- La8Ga2Al [Immm]: ML-DFT (r2SCAN) bulk modulus 37.3 GPa
- amorphous Hf58Y35Ti7 oxide: ML-DFT (r2SCAN) (remark: a learned potential made the glass) static dielectric constant 19.8
- olivine-structured BeAl2O4(101)/Co(0001) interface: ML-r2SCAN+rVV10 with HSE06 band edges electron barrier 4.60 eV
- Ca6Zr16Cu11Rh6 [C2/m]: ML-DFT (r2SCAN) shear modulus 34.3 GPa
- La2Rh3Sb2 [I213]: ML-DFT (r2SCAN) bulk modulus 96 GPa
- amorphous Sb25Ga58Se17: ML-r2SCAN+rVV10 (remark: a learned potential made the glass) formation energy -0.09 eV/atom
- Fr2UO2S2 [C2/m], S vacancy: ML-r2SCAN+rVV10 with HSE06 band edges (remark: further charges may be stable) transition level above valence band (0/-1) 2.53 eV
- La2Rh3AuAs4 [P-4m2]: ML-DFT (r2SCAN) plasma frequency 3.70 eV
- Mg3Sc2Sn3O3N5 [P4/nmm]: ML-DFT (r2SCAN) energy of formation -1.55 eV/atom
- Ba6ZrO8 [I4/mmm], (001) surface: ML-DFT (r2SCAN) surface energy 0.42 J/m2
- C14H4N2O8Pb2 [C2/c]: ML-r2SCAN+rVV10 (remark: without LO-TO splitting) top optical phonon 3256 cm-1
- Au3Mg on amorphous ZrO2: ML-DFT (r2SCAN) (remark: a learned potential made the glass) unrelaxed work of separation 1.50 J/m²
- P6_3/mmc Zr2InN(0001)/Pmn2_1 Ag3PSe4(010) stack: ML-r2SCAN+rVV10 (remark: this method failed a lab check) work of separation 3.30 J/m²
- Y2TiWO8 [C2], tantalum replacing tungsten: ML-r2SCAN with HSE06 band edges (remark: further charges may be stable) transition level above valence band (0/-1) 0.95 eV
- La3Mg7Pt4 [C2/m], (310) facet: an ML model of the study of adsorption in HSE06 (starting from r2SCAN's structures) adsorption energy of H by HSE06 -0.69 eV
- Sr2ZnN2 [I4/mmm], vanadium replacing zinc: ML-hybrid DFT (HSE06) (remark: further charges may be stable) transition level above valence band (+1/0) 1.22 eV
- Al3Si on amorphous Al2O3 with 4.5 O/nm² between them: ML-DFT (r2SCAN) (remark: a learned potential made the glass) unrelaxed work of separation 2.66 J/m²
- amorphous In48Al28Au24 oxide: ML-r2SCAN+rVV10 (remark: a learned potential made the glass) Young's modulus 101 GPa
- Mg3PdIn6 [R-3m], pair of Pd_In and In_Pd antisite defects, charge: 0: ML-DFT (r2SCAN) energy to exchange two nearby atoms 0.79 eV
- amorphous Al-H-C (31 at.% H and 27 at.% C, balance Al, 2.895 g/cc): ML-r2SCAN+rVV10 (remark: a learned potential made the glass) formation energy 0.01 eV/atom
- InxAl1−xAs (x = 0.5625)/HgxCd1−xS (x = 0.5) heterostructure, pseudomorphic on InP(001): ML-HSE06 + spin-orbit coupling (remark: this method failed a lab check) hole barrier from the first layer into the second 0.69 eV
- Li3Sc3TiS8 [R-3m]: ML-DFT (r2SCAN) mean lattice thermal conductivity with one isotope of each element at 300 K by the Boltzmann equation in r2SCAN 2.36 W/(m K)
- InAs/CdxMg1−xSe (x = 0.3125) heterostructure, pseudomorphic on InP0.6875Sb0.3125(001): ML-HSE06 + spin-orbit coupling (remark: this method failed a lab check) hole barrier from the first layer into the second 1.32 eV
- rock salt-structured KBr(110)/Nb(110) interface: ML-r2SCAN+rVV10 with HSE06 band edges electron barrier 1.28 eV